Rough figures, taken from calculations and perturbed at random

## HfZrO4 (Pc), Al on Hf's site next to Ti on Hf's site, an ordered alloy
approximate HSE06 hybrid DFT results
remark: Al_Hf–Ti_Hf can rearrange into a lower defect
binding energy (positive if they attract) (between neutral defects): -0.03 eV

## hexagonal La2O3, migration of the Hf interstitial, doubly positive, unpaired electrons: 2
approximate r2SCAN meta-GGA results
remark: The lowest form's or the saddle's largest moves, in the smaller cell and then in HSE06, add up to over 0.8 Å, so HSE06's value is less sure
migration barrier (within the (0 0 1) plane): 1.63 eV

## m-HfO2, Y–Y complex (Y_Hf–Y_Hf)
approximate HSE06 hybrid DFT results
remark: the host may rearrange around Y_Hf–Y_Hf(+1); the host may rearrange around Y_Hf(+1)
binding energy (positive if they attract) (Y_Hf(0) + Y_Hf(+1) → Y_Hf–Y_Hf(+1)): -0.06 eV

## rhombohedral LiTaO3, migration of the Ag interstitial, doubly positive, unpaired electrons: 1
approximate r2SCAN meta-GGA results
migration barrier (within the (0 0 1) plane): 1.8 eV

## α-Al2O3 (R-3c, No. 167), Mg–Cu complex (Mg_Al–Cu_i)
approximate HSE06 hybrid DFT results
remark: Mg_Al–Cu_i can rearrange into a lower defect
transition level above valence band (+1/0): 3.06 eV

## diamond-cubic C, migration of the Cu interstitial, singly positive
approximate r2SCAN meta-GGA results
remark: The lowest form's or the saddle's largest moves, in the smaller cell and then in HSE06, add up to over 0.8 Å, so HSE06's value is less sure
migration barrier (in all three dimensions): 0.19 eV

## zinc blende GaAs, vacancy-mediated Te diffusion on the As sublattice, doubly positive
approximate r2SCAN meta-GGA results
remark: The guest and the vacancy have formal charges of one sign, so they may repel, and be kept together only by the definition; The lowest form's or the saddle's largest moves, in the smaller cell and then in HSE06, add up to over 0.8 Å, so HSE06's value is less sure
migration barrier (in all three dimensions): 2.59 eV

## zinc blende AlAs, migration of the Ru interstitial, net charge 0, unpaired electrons: 2
approximate r2SCAN meta-GGA results
migration barrier (in all three dimensions): 2.17 eV

## β-Si3N4, migration of the Br interstitial, singly negative
approximate HSE06 hybrid DFT results
migration barrier (along [0 0 1]): 0.32 eV

## GaN (P63mc), S migration by the interstitial mechanism, wurtzite, charge 0
approximate HSE06 hybrid DFT results
migration barrier (within the (0 0 1) plane): 1.26 eV

## 2H-AlN, Ca–Ge complex (Ca_Al–Ge_Al)
approximate HSE06 hybrid DFT results
binding energy (positive if they attract) (Ca_Al(+1) + Ge_Al(+1) → Ca_Al–Ge_Al(+2)): -0.47 eV

## rutile SnO2 (P42/mnm), F on O's site next to Zn on Sn's site
approximate HSE06 hybrid DFT results
transition level above valence band (0/-1): 0.87 eV

## h-BN (P63/mmc), C on B's site next to Mg on B's site
approximate HSE06 hybrid DFT results
binding energy (positive if they attract) (C_B(+1) + Mg_B(0) → C_B–Mg_B(+1)): 0.92 eV

## monoclinic Ga2O3, Fe–Si complex (Fe_Ga–Si_Ga)
approximate HSE06 hybrid DFT results
transition level above valence band (+1/0): 3.9 eV

## diamond cubic Si (Fd-3m), In on Si's site next to interstitial Ni
approximate HSE06 hybrid DFT results
binding energy (positive if they attract) (between neutral defects): 0.61 eV

## monoclinic ZrO2, migration of the W interstitial, doubly positive
approximate r2SCAN meta-GGA results
migration barrier (along [1 0 1]): 2.99 eV

## alpha-quartz SiO2 (P3221, No. 154), Ga–N complex (Ga_Si–N_O)
approximate HSE06 hybrid DFT results
remark: the host may rearrange around Ga_Si–N_O(+3); Ga_Si–N_O(+3) may not be converged
binding energy (positive if they attract) (Fermi level at the valence band's top): 4 eV

## C-type Y2O3, Zr–Zr complex (Zr_Y–Zr_Y)
approximate HSE06 hybrid DFT results
transition level below conduction band (0/-1): 0.32 eV

## cuprite (Cu2O), vacancy–vacancy complex (V_Cu–V_O)
approximate HSE06 hybrid DFT results
transition level below conduction band (0/-1): 0.97 eV

## bcc Nb, vacancy-mediated Cr diffusion on the Nb sublattice
approximate r2SCAN meta-GGA results
migration barrier (in all three dimensions): 1.12 eV

## tetragonal SrTiO3 (I4/mcm), F on O's site next to Mg on Ti's site
approximate HSE06 hybrid DFT results
remark: sensitive to the host's soft mode; the perfect host can distort, which the reference lacks; the host may rearrange around F_O–Mg_Ti(+1)
transition level above valence band (+1/-1): 0.57 eV

## bcc Ta, vacancy-mediated Si diffusion on the Ta sublattice
approximate r2SCAN meta-GGA results
migration barrier (in all three dimensions): 1.14 eV

## rutile GeO2, vacancy on the Ge sublattice
approximate HSE06 hybrid DFT results
remark: v_Ge(0) can rearrange into a lower defect; the host may rearrange around v_Ge(0); the host may rearrange around v_Ge(-1); v_Ge can rearrange into a lower defect
transition level above valence band (0/-1): 1.65 eV

## cubic Sc2O3 (Ia-3, No. 206), F–N complex (F_O–N_O)
approximate HSE06 hybrid DFT results
binding energy (positive if they attract) (F_O(+1) + N_O(+1) → F_O–N_O(+2)): 0.3 eV